Q: What does ML-r2SCAN+D4 give for the (110) surface of Li6MgBr8 [Fm-3m]?
A: The surface formation energy is 0.3 J m⁻².

Q: What does ML-r2SCAN give for a B$_{2}$Li$_{2}$Se$_{3}$Te(001) slab [P2$_{1}$]?
A: The surface formation energy is 0.3 J m⁻².

Task: estimate the ML-r2SCAN result for the (100) surface of Lu3BiO3 [C2/m].
Answer: surface formation energy 0.8 J m⁻²

Q: What does ML-r2SCAN+rVV10 give for an As$_{3}$Ga$_{3}$Hg$_{4}$Ir$_{2}$Te$_{4}$(201) slab [P222$_{1}$]?
A: The surface formation energy is 0.7 J m⁻².

Q: What does ML-r2SCAN+rVV10 give for the (0001) surface of CsRb2Ag3P2 [R-3m]?
A: The surface formation energy is 0.4 J m⁻².

Task: estimate the ML-r2SCAN result for the (01-12) surface of Pt3Ge2 [P-3m1].
Answer: surface formation energy 1.0 J m⁻²

Q: What does ML-r2SCAN give for an orthorhombic lanthanum chromite(001) slab?
A: The surface formation energy is 1.6 J m⁻².

Task: estimate the ML-r2SCAN result for an AlC$_{3}$Hf$_{2}$Ta$_{2}$(10$\bar{1}$1) slab [P6$_{3}$mc].
Answer: surface formation energy 2.5 J m⁻²

Q: What does ML-PBEsol give for an As$_{2}$LiPt$_{9}$Se$_{6}$(001) slab [P1]?
A: The surface formation energy is 0.7 J m⁻².

Q: What does ML-PBEsol give for an OSnZr$_{8}$(041) slab [C222$_{1}$]?
A: The surface formation energy is 1.8 J m⁻².

Task: estimate the ML-r2SCAN result for an AuNSSi(001) slab [I4/mmm].
Answer: surface formation energy 0.2 J m⁻²

Q: What does ML-r2SCAN give for the (100) surface of NbCoRhIr [Pmmm]?
A: The surface formation energy is 2.7 J m⁻².

Q: What does ML-r2SCAN+rVV10 give for a MoO$_{6}$Sc$_{2}$(10$\bar{1}$1) slab [P321]?
A: The surface formation energy is 1.2 J m⁻².

Task: estimate the ML-r2SCAN+rVV10 result for a Be$_{2}$Sb$_{2}$Sr(104) slab [I4/mmm].
Answer: surface formation energy 0.5 J m⁻²

Q: What does ML-r2SCAN+rVV10 give for the (10$\bar{1}$) surface plane of Ga$_{2}$Se (gallium(I) selenide) [P2$_{1}$/c]?
A: The surface formation energy is 0.5 J m⁻².

Q: What does ML-r2SCAN give for an Ag$_{4}$SbSn(110) slab [P4mm]?
A: The surface formation energy is 0.5 J m⁻².

Task: estimate the ML-r2SCAN result for the (100) surface of Ba3Gd4O9 [P4/m].
Answer: surface formation energy 0.9 J m⁻²

Q: What does ML-r2SCAN give for a Hf$_{6}$Mn$_{6}$P$_{14}$Sc$_{3}$Ti$_{3}$(010) slab [Cmmm]?
A: The surface formation energy is 1.3 J m⁻².

Task: estimate the ML-r2SCAN+rVV10 result for the (010) surface of Ca3Ga2P4 [Pnnm].
Answer: surface formation energy 0.9 J m⁻²

Q: What does ML-r2SCAN give for a F$_{6}$Ra$_{2}$Sr(010) slab [Immm]?
A: The surface formation energy is 0.4 J m⁻².

Task: estimate the ML-r2SCAN result for the (01-15) surface of Na8Ga7SbO16 [R-3m].
Answer: surface formation energy 0.7 J m⁻²

Q: What does ML-r2SCAN give for an AlC$_{4}$Y(011) slab [Pbam]?
A: The surface formation energy is 1.3 J m⁻².

Task: estimate the ML-r2SCAN result for a GeO$_{6}$SnSrZn(0001) slab [R3].
Answer: surface formation energy 0.7 J m⁻²

Q: What does ML-r2SCAN+rVV10 give for a FeI$_{4}$K(010) slab [Pnna]?
A: The surface formation energy is 0.1 J m⁻².